# Values estimated by a neural network for real and hypothetical materials

ML-r2SCAN gives the (010) surface of FeAlAsS (space group Pmn21) an IP of 4.95 eV.

ML-r²SCAN+rVV10 predicts that rhombohedral NaSc2O2N (space group R3m) has a formation energy per atom of -2.82 eV atom⁻¹.

ML-r2SCAN gives hexagonal BaAg2Al3 (space group P6/mmm) a formation energy per atom of -0.24 eV atom⁻¹.

ML-r2SCAN gives a (001)-oriented tetragonal DyGe2N2 surface (space group P4/mbm) a surface energy of 0.80 J m-2.

ML-r²SCAN+rVV10 with HSE06 band edges predicts that substitutional S on the Te site in rhombohedral ZnInAsTe (space group R3m) (remark: further charges may be stable) has a transition level ε(0/−1) measured from the VBM of 1.49 eV.

ML-r²SCAN+rVV10 with HSE06 band edges gives a cubic CaO (100)/tetragonal AlInP2 (100) [zincblende (110)] stack, lattice match 2 a valence band discontinuity ΔEv (positive if higher in CaO) of -1.84 eV.

an ML model of the study of a defect (r²SCAN+rVV10, against HSE06's band edges) predicts that interstitial H in Ca2SnGeS4 (space group Cm) (remark: further charges may be stable) has a formation energy of the defect with the Fermi level at mid-gap, under growth conditions that favour it of 1.37 eV.

ML-r²SCANh gives triclinic MgWO4·H2O (space group P-1) a formation energy per atom of -2.12 eV atom⁻¹.

ML-HSE06+SOC gives the AlxGa1−xN (x = 0.375)/In0.0625Al0.3125Ga0.625N heterojunction on a (0001) GaN substrate (remark: this method failed a lab check) a conduction band discontinuity ΔEc (positive if higher in In0.0625Al0.3125Ga0.625N) of -0.26 eV.

an ML model of the study of a defect (r²SCAN, against HSE06's band edges) predicts that Nb on W's site in WO3 (space group P21/c) (remark: further charges may be stable) has a formation energy of the defect with the Fermi level at mid-gap, under growth conditions that favour it of 1.37 eV.

ML-r²SCAN+rVV10 with HSE06 band edges gives Co on Zn's site in HgZnSe2 (space group Pna21) (remark: further charges may be stable) a transition level ε(0/−1) measured from the VBM of 1.46 eV.

ML-r²SCAN+rVV10 gives trigonal Ni2PdTe6 (space group P-31m) a ħω_p of 4.47 eV.